Rough figures, taken from calculations and perturbed at random.

The approximate r²SCAN value of the transition level ε(2-/3-) measured from the VBM for the (Ca_Al + Vac_Al) complex in sapphire (aluminium oxide) (remark: Ca_Al–v_Al can rearrange into a lower defect) is about 2.21 eV.
What does approximate HSE06 give for the transition level ε(+/0) measured from the VBM of In on Si's site next to Sn on Si's site in diamond cubic Si (Fd-3m) (remark: at or just beyond a band edge in HSE06)? 0.18 eV.
With approximate r²SCAN, the transition level ε(2+/+) measured from the VBM for N on O's site next to Zr on Sc's site in cubic Sc2O3 (Ia-3) is 0.57 eV.
The predicted acceptor ionization energy (0/-) for the (Lu_Hf + Liᵢ) complex in m-hafnium dioxide (remark: some electrons of Lu_Hf–Li_i(-1) may be the host's own), using approximate PBE0, is about 6.10 eV.
Entry for the (Vac_Al + Vac_N) complex in AlN (aluminum nitride): approximate HSE06 acceptor ionization energy (0/-) = about 2.5 eV.
